Li₂HgGeSe₄ (I4̄2m, no. 121)
functional: ML-r2SCAN+rVV10
CBM effective mass: 0.204 m0

ordered NaPaTe₀.₇₅Se₀.₂₅S₂ (P1̄, no. 2)
functional: ML-DFT-HSE06
predicted band gap Eg: 1.58 eV

H₂GeS₃ (Cmce, no. 64)
functional: ML-DFT-r2SCAN
ΔHf: -0.28 eV per atom

Ga₇PbN₈ (P4̄3m, no. 215), neutral N vacancy (V_N), N-rich
functional: ML-DFT-r2SCAN
formation energy: 0.03 eV

SrAg₂ZrO₄ (I222, no. 23)
functional: ML-DFT-r2SCAN
remark: without LO-TO splitting
highest-frequency Γ mode without LO–TO splitting: 654 cm⁻¹

TiCu4Zn8 (I4/mmm)
functional: ML-DFT-r2SCAN
plasma frequency: 4.15 eV

Sr3H5Cl5 (P63mc)
functional: ML-DFT-r2SCAN
modulus of rigidity (G): 12.0 GPa

BiLaO₃ (C2/c, no. 15), (111) slab
functional: ML-DFT-r2SCAN
ionization energy: 5.07 eV

Si(111)/Si(110) interface
functional: ML-r2SCAN+rVV10 with HSE06 band edges
valence band discontinuity ΔEv (positive if higher in the film): 0.10 eV

Ba(110)/spinel-structured ZnGa₂O₄(001) interface
functional: ML-r2SCAN+rVV10 with HSE06 band edges
barrier height ΦBn: -0.06 eV

MgS2O7 (P-1), at 300 K
functional: ML-DFT-r2SCAN
isotopically pure κph: 1.84 W m-1 K-1

BaNa₂Ta₂O₇ (P2, no. 3)
functional: ML-DFT-r2SCAN
ΔHf: -2.97 eV per atom